A fitted model's guesses:

With ML-DFT (r2SCAN), we obtain for Nb<sub>6</sub>Fe<sub>5</sub> in P6<sub>3</sub>/mmc a predicted energy gap of 0.00 eV. With ML-DFT (PBEsol), we obtain for the (100) surface of NiPd2Cu in P4/mmm a surface energy σ of 2.02 J m-2.